Surrogate-model predictions

Cd(0001) in contact with B-terminated aluminium diboride-type TiB2(0001) by estimated r²SCAN+rVV10 (remark: this method has passed no lab check, and failed one on pairs that react) → work of separation W_sep 2.1 J m-2
L12 NbIr3(111)/α-SnWO4(010) by estimated r²SCAN+rVV10 (remark: this method failed a lab check: work of separation) → work of separation W_sep 1.5 J m-2
tetragonal Mn2Au(110)/hexagonal Pd2Si(11-21) by estimated r²SCAN+rVV10 → work of separation W_sep 2.7 J m-2
orthorhombic V6Si5(010)/hexagonal BaAg5(11-21) by estimated r²SCAN+rVV10 → work of separation W_sep 2 J m-2
R3m GeTe(11-20) on P-3m1 PtS2(0001) by estimated r²SCAN+rVV10 → work of separation W_sep 0.3 J m-2
B2 PrMg(111)/rhombohedral Sr3P2O8(0001) by estimated r²SCAN+rVV10 (remark: this method failed a lab check: work of separation) → work of separation W_sep 1.3 J m-2
orthorhombic MoP2(010)/monoclinic Nb2Se(100) by estimated r²SCAN+rVV10 → work of separation W_sep 1.5 J m-2
Cr(110) in contact with TiAl-terminated antiperovskite-type Ti3AlN(001) by estimated r²SCAN+rVV10 (remark: this method has passed no lab check, and failed one on pairs that react) → work of separation W_sep 3.3 J m-2
P63/mmc Hf3Al3C5(0001) on Fm-3m SrCl2(111) by estimated r²SCAN+rVV10 (remark: this method failed a lab check: work of separation) → work of separation W_sep 0.7 J m-2
marcasite-type CuSe2(001)/tetragonal HfH2(112) by estimated r²SCAN+rVV10 → work of separation W_sep 2.5 J m-2
layered LiNbO2(0001)/rhombohedral Ga2O3(0001) by estimated r²SCAN+rVV10 → work of separation W_sep 2 J m-2
monoclinic LaTaO4(100)/orthorhombic TlF(100) by estimated r²SCAN+rVV10 → work of separation W_sep 0.4 J m-2
cubic GaAs(110)/tetragonal AlGaAs2(100) [zincblende (110)] by estimated r²SCAN+rVV10 → work of separation W_sep 1.9 J m-2
cubic HfC(100)/B2 ErMg(100) by estimated r²SCAN+rVV10 → work of separation W_sep 2.3 J m-2
hexagonal Ru(10-10)/cubic LaNi2(111) by estimated r²SCAN+rVV10 → work of separation W_sep 4 J m-2
tetragonal BaMoO4(101)/tetragonal SrO2(001) by estimated r²SCAN+rVV10 → work of separation W_sep 0.5 J m-2